Rough figures, taken from calculations and perturbed at random

When N at a site normally held by O next to substitutional Mg on the Hf site in ferroelectric orthorhombic HfO2 is calculated with approximate HSE06 (remark: the host may rearrange around Mg_Hf–N_O(+5); Mg_Hf–N_O(+5) may not be converged), the E(+5/+3) − E_VBM is 0.86 eV.
When the C_i-C_i complex in C [Fd-3m] is calculated with approximate HSE06, the +1/0 charge-state transition energy above the VBM is 0.15 eV.
We ran approximate HSE06 on F at an interstitial site and the Au-on-Si substitution side by side in silicon and found that its +2/+1 thermodynamic level (from VBM) is 0.27 eV.
When a nearest-neighbor pair of a Cu interstitial and Ga on the Al site in α-Al2O3 is calculated with approximate HSE06, the +2/+1 ionization level above the VBM is 2.77 eV.
When P at a site normally held by C and the V_C defect side by side in 4H-SiC [P63mc] is calculated with approximate HSE06, the +3/+2 ionization level above the VBM is 1.26 eV.
We ran approximate HSE06 on a C_O substitution next to Si substituting for Ga in β-Ga2O3 and found that its transition level for 0/-1 relative to the VBM is 3.86 eV.
We ran approximate HSE06 on a nearest-neighbor pair of a nitrogen atom occupying an oxygen site and copper substituting for zinc in wurtzite ZnO and found that its 0/-1 thermodynamic level (from VBM) is 1.6 eV.
We ran approximate HSE06 on a Si_N substitution next to Ti replacing a Si atom in β-Si3N4 (remark: some electrons of Si_N–Ti_Si(-3) may be the host's own; some electrons of Si_N–Ti_Si(-4) may be the host's own; Si_N–Ti_Si(-4) may not be converged) and found that its -3/-4 ionization level above the VBM is 4.92 eV.
When B on Mg's site next to Ti on Mg's site in periclase (MgO) is calculated with approximate HSE06 (remark: B_Mg–Ti_Mg can rearrange into a lower defect), the 0/-1 level, VBM-referenced is 5.32 eV.
We ran approximate HSE06 on a vacancy on the O site paired with the Si vacancy in α-quartz SiO2 (remark: a lower state of v_O–v_Si(+2) may be missing; v_O–v_Si(+2) may not be converged) and found that its ε(+2/0) referenced to the valence band edge is 1.74 eV.
We ran approximate HSE06 on substitutional B on the Al sublattice next to C on the N site in wurtzite AlN and found that its thermodynamic charge transition level (0/-1) from the valence band is 1.63 eV.
When a silicon vacancy paired with a fluorine atom at an interstitial site in zinc-blende SiGe [F-43m] (an ordered alloy) is calculated with approximate HSE06 (remark: v_Si–F_i(-1) can rearrange into a lower defect; v_Si–F_i(-2) can rearrange into a lower defect), the -1/-2 thermodynamic level (from VBM) is 0.74 eV.